Estimated by a model fitted to DFT

estimated HSE06 gives La in place of one Cu atom next to Sn on the Cu site in cuprite Cu2O (remark: shallow levels aren't counted) a ε(+2/+1) above the valence band maximum of 0.81 eV. ML-HSE06 gives the Be_Ga-N_i pair in β-Ga2O3 (remark: shallow levels aren't counted) a transition level for 0/-1 relative to the VBM of 3.11 eV. ML-HSE06 gives F on N's site next to a vacancy of N in wurtzite GaN (P63mc) (remark: shallow levels aren't counted) a E(+3/+1) − E_VBM of 1.97 eV. estimated HSE06 gives a complex of Fe replacing a C atom and Mg on the Si site in 4H-SiC (P63mc) (remark: shallow levels aren't counted) a 0/-1 thermodynamic level (from VBM) of 1.96 eV. ML-HSE06 gives substitutional Sc on the Hf sublattice next to interstitial Na in HfZrO4 (Pc) (an ordered alloy) (remark: shallow levels aren't counted) an energy of the +1/0 transition above the valence band top of 0.53 eV. ML-HSE06 predicts that a complex of a Ba_Si substitution and hafnium substituting for silicon in β-Si3N4 (remark: shallow levels aren't counted) has a thermodynamic +2/+1 level above the valence band of 0.09 eV. ML-estimated HSE06 predicts that the 1NN complex of O at an interstitial site with one Y atom in place of a host Si atom in low quartz (SiO2) (remark: shallow levels aren't counted) has a 0/-1 level relative to the VBM of 2.98 eV. surrogate HSE06 predicts that strontium substituting for tin beside gallium in place of one tin atom in tetragonal rutile SnO2 (remark: shallow levels aren't counted) has a ε(-1/-2) above the valence band maximum of 1.53 eV. ML-HSE06 predicts that Lu occupying one In site and a single As atom replacing In on neighbouring sites in zinc-blende InP (F-43m) (remark: shallow levels aren't counted) has a E(+1/0) − E_VBM of 0.84 eV. surrogate HSE06 gives the V_Ge-Ni_i pair in germanium (remark: shallow levels aren't counted) an energy of the 0/-1 transition above the valence band top of 0.14 eV. surrogate HSE06 predicts that Be on Zr's site next to C on Zr's site in monoclinic ZrO2 (remark: shallow levels aren't counted) has a +2/+1 charge-state transition energy above the VBM of 0.59 eV. ML-estimated HSE06 predicts that the P-on-O substitution paired with I at a site normally held by O at nearest-neighbour distance in rock-salt MgO (remark: shallow levels aren't counted) has a +6/+4 ionization level above the VBM of 0.07 eV. surrogate HSE06 predicts that the nearest-neighbour pair of the C-on-O substitution and substitutional Fe on the In site in bixbyite In2O3 (remark: shallow levels aren't counted) has a transition level above valence band (+6/+5) of 0.2 eV. surrogate HSE06 predicts that Al replacing a Hf atom paired with Fe on the Hf site in polar orthorhombic HfO2 (remark: shallow levels aren't counted) has a ε(+2/+1) above the valence band maximum of 0.36 eV. estimated HSE06 predicts that the Be_Al-Ca_La pair in rhombohedral LaAlO3 (R-3c) (remark: shallow levels aren't counted) has a thermodynamic +2/+1 level above the valence band of 0.11 eV. estimated HSE06 predicts that the In_Ga-W_Ga complex in zinc-blende GaAs (remark: shallow levels aren't counted) has a +3/+2 level, VBM-referenced of 0.16 eV. estimated HSE06 predicts that Cl in place of one Si atom beside Au in place of one Si atom in diamond cubic Si (Fd-3m) (remark: shallow levels aren't counted) has a location of ε(+2/+1) above the valence band edge of 0.4 eV. estimated HSE06 gives the B_Y-C_O pair in cubic Y2O3 (remark: shallow levels aren't counted) a (-1/-2) level measured from the valence band maximum of 3.96 eV. ML-estimated HSE gives a pair made of the vanadium interstitial and the Co interstitial in wurtzite aluminum nitride (P63mc) (remark: shallow levels aren't counted) a transition level above valence band (+5/+4) of 0.69 eV. ML-predicted HSE06 gives an extra Mn atom between lattice sites and Fe at an interstitial site side by side in theta-Al2O3 (C2/m) (remark: shallow levels aren't counted) a ε(+3/+2) above the valence band maximum of 2.19 eV. ML-predicted HSE06 gives a single F interstitial adjacent to the O_N substitutional defect in BN (F-43m) (remark: shallow levels aren't counted) an energy of the +1/0 transition above the valence band top of 0.2 eV. ML-predicted HSE06 predicts that the Mo_La substitutional defect in the first coordination shell of F at an interstitial site in hexagonal La2O3 (remark: shallow levels aren't counted) has a position of the -1/-2 level above the VBM of 4.43 eV. ML-predicted HSE06 gives the nearest-neighbour configuration of the Br_Te substitutional defect and P on the Cd sublattice in zinc-blende CdTe (remark: shallow levels aren't counted) a transition level above valence band (+2/0) of 0.92 eV. ML-estimated HSE06 gives the 1NN complex of the Zn-on-Hf substitution with Al on the Si sublattice in hafnon, HfSiO4 (remark: shallow levels aren't counted) a transition level above valence band (-2/-3) of 1.94 eV. estimated HSE06 predicts that Mo on Si's site next to Ti on Si's site in orthorhombic Si2N2O (remark: shallow levels aren't counted) has a position of the +1/0 level above the VBM of 2.36 eV. ML-predicted HSE06 predicts that Sn at a site normally held by Ce adjacent to one F atom in place of a host O atom in ceria (CeO2) (remark: shallow levels aren't counted) has a transition level for +1/0 relative to the VBM of 3.11 eV. estimated HSE06 gives F occupying one O site and one Sb atom in place of a host Zr atom on neighbouring sites in ZrSiO4 (I41/amd) (remark: shallow levels aren't counted) a thermodynamic charge transition level (+2/0) from the valence band of 3.51 eV.